monoclinic BaAgRhBi2 (100) surface (P21/m) by ML-r2SCAN+rVV10 → work function 3.8 eV
Ba5V4CoCu2Pt (P21/m) by ML-r2SCAN → energy of formation 0.0 eV per atom
Fe(110) on YAlO3(100) (orthorhombic perovskite structure) by ML-r2SCAN+rVV10 with HSE06 band edges → electron barrier 3.0 eV
orthorhombic La6Zn4O13 (Ima2) by ML-r2SCAN+U → bulk modulus 125 GPa
tetragonal LaMg4Zn8 (I4/mmm) by ML-r2SCAN → plasma frequency 4.7 eV
tetragonal NbPt3Si (001) surface (I4/mmm) by ML-PBEsol → work function 5.0 eV
hexagonal Ba3Co(CAs)3 (P63/m), As vacancy (V_As) by ML-DD-RSH-CAM (remark: further charges may be stable) → transition level above valence band (0/-1) 1.2 eV
ScV2C3 (Pmmm) by ML-r2SCAN → bulk modulus 247 GPa